Estimated by a model fitted to DFT

With ML-estimated r²SCAN+rVV10, we obtain for P63/mmc Re(0001) on Pm-3m TiIr3(111) a work of separation of 6.4 J/m².

Calculations on Sn(110) on a MgSc2S4(110) substrate with ML-estimated r²SCAN+rVV10 (remark: this method failed a lab check: work of separation) yield a work of separation of 0.7 J/m².

With ML-estimated r²SCAN+rVV10, we obtain for AgLaOS(001) on a tetragonal GeO2(100) substrate a work of separation of 0.6 J/m².

With ML-estimated r²SCAN+rVV10, we obtain for fcc Co(111) on a Sn(110) substrate a work of separation of 2.5 J/m².